Crystal  Space group  Theory  Hole effective mass [mₑ]
BaAg2SnF8  C2/m, monoclinic  ML-r2SCAN  12.2